Estimates for ideal, clean interfaces

1. Ca(001) coating on baddeleyite-structured HfO₂(111): ML-estimated r²SCAN+rVV10 (remark: this method failed a lab check: a work of adhesion's change between two substrates) work of interfacial separation per unit area 1.17 J/m2
2. α-Ga(001) on a cubic HfRu(111) substrate: ML-estimated r²SCAN+rVV10 interface separation energy 4.01 J/m2
3. Sn(100) coating on 4H-structured SiC(101̄0): ML-estimated r²SCAN+rVV10 (remark: this method failed its lab check) work of interfacial separation per unit area 2.17 J/m2
4. NiAs-type RhTe(101̄1) on a fcc Au(111) substrate: ML-estimated r²SCAN+rVV10 interface separation energy 1.81 J/m2
5. hexagonal Ni₃N(101̄1) on an orthorhombic Te₂SO₇(110) substrate: ML-estimated r²SCAN+rVV10 (remark: this method failed a lab check: work of separation) interface separation energy 1.73 J/m2
6. rock-salt MgO(100) on an orthorhombic SiSe₂(110) substrate: ML-estimated r²SCAN+rVV10 interface separation energy 0.24 J/m2
7. NaCl-type LaBi(100) on a tetragonal LaOCl(001) substrate: ML-estimated r²SCAN+rVV10 (remark: this method failed a lab check: work of separation) interface separation energy 0.31 J/m2
8. C49 ZrSi₂(021) on a cubic ZrC(100) substrate: ML-estimated r²SCAN+rVV10 interface separation energy 2.15 J/m2
9. cubic LaZn(110) on a hexagonal Tb(0001) substrate: ML-estimated r²SCAN+rVV10 interface separation energy 2.03 J/m2
10. cubic Fe(110) on an orthorhombic AuSn₄(010) substrate: ML-estimated r²SCAN+rVV10 interface separation energy 2.78 J/m2
11. Tl(0001) coating on MoB(112): ML-estimated r²SCAN+rVV10 (remark: this method has passed no lab check, and failed one on pairs that react) work of interfacial separation per unit area 1.63 J/m2
12. fcc Pt(100) on a hexagonal PbI₂(0001) substrate: ML-estimated r²SCAN+rVV10 (remark: this method failed a lab check: work of separation) interface separation energy 0.91 J/m2
13. Ce(111) coating on rock salt-structured TaN(001): ML-estimated r²SCAN+rVV10 (remark: this method has passed no lab check, and failed one on pairs that react) work of interfacial separation per unit area 2.66 J/m2
14. Ce(111) coating on RuB₂(210): ML-estimated r²SCAN+rVV10 (remark: this method has passed no lab check, and failed one on pairs that react) work of interfacial separation per unit area 3.69 J/m2
15. WC-type MoP(0001) on a rhombohedral BiI₃(011̄2) substrate: ML-estimated r²SCAN+rVV10 (remark: this method failed a lab check: work of separation) interface separation energy 2.06 J/m2
16. cubic CaTe(100) on a tetragonal BAsO₄(100) substrate: ML-estimated r²SCAN+rVV10 interface separation energy 0.49 J/m2